Machine-learning estimates, not calculations

According to ML-r2SCAN+rVV10, the Pt3Ge2(001) [Pnma]/Bi2OS2(001) [P4/nmm] interface (remark: this method failed a lab check: work of separation) has an interface separation energy of 0.46 J/m2.

At the ML-r2SCAN+rVV10 level, R-3 CaSnF6(01-12) on P42/mnm GeO2(110) shows an interface separation energy of 0.68 J/m2.

At the ML-r2SCAN+rVV10 level, the Fe4N(100) [Pm-3m]/LaMg(110) [Pm-3m] interface shows an interface separation energy of 2.52 J/m2.

At the ML-r2SCAN+rVV10 level, the K2MgH4(001) [I4/mmm]/WS2(0001) [P63/mmc] interface shows an interface separation energy of 0.29 J/m2.

According to ML-r2SCAN+rVV10, Fm-3m Au(100) on P6/mmm YSi2(10-11) has an interface separation energy of 2.24 J/m2.

At the ML-r2SCAN+rVV10 level, P42/mnm MoO2(101) on I-42m Zr3GeO8(101) (remark: this method failed a lab check: work of separation) shows an interface separation energy of 2.31 J/m2.

At the ML-r2SCAN+rVV10 level, P21/m ZrSe3(001) on I4/mmm BaO2(001) shows an interface separation energy of 0.4 J/m2.

At the ML-r2SCAN+rVV10 level, the Zr5Al3C(10-10) [P63/mcm]/Ru5Si3(110) [Pbam] interface shows an interface separation energy of 4.05 J/m2.

At the ML-r2SCAN+rVV10 level, the Mg2Sn(111) [Fm-3m]/GaAs(111)A [F-43m] interface shows an interface separation energy of 1.08 J/m2.

According to ML-r2SCAN+rVV10, the RuB2(110) [Pmmn]/CuGaSe2(110) [I-42d] interface (remark: this method failed a lab check: work of separation) has an interface separation energy of 1.61 J/m2.

At the ML-r2SCAN+rVV10 level, I4/m Ta4N5(100) on P-62m CaAgAs(10-10) (remark: this method failed a lab check: work of separation) shows an interface separation energy of 2.29 J/m2.

According to ML-r2SCAN+rVV10, Ce(001) on La2SiO5(100) (X1 oxyorthosilicate structure) (remark: this method failed a lab check: a work of adhesion's change between two substrates) has a work of interfacial separation per unit area of 1.22 J/m2.